Surrogate-model predictions

With ML-HSE06 hybrid DFT, we obtain for a lithium dopant on a hafnium site adjacent to lithium in an interstitial position in m-hafnia a binding energy (positive if they attract) (Fermi level at the conduction band's bottom) of 1.33 eV.
With ML-predicted HSE06 hybrid DFT, we obtain for a beryllium dopant on an indium site adjacent to fluorine in an interstitial position in bixbyite indium(III) oxide a binding energy (positive if they attract) (between neutral defects) of 0.97 eV.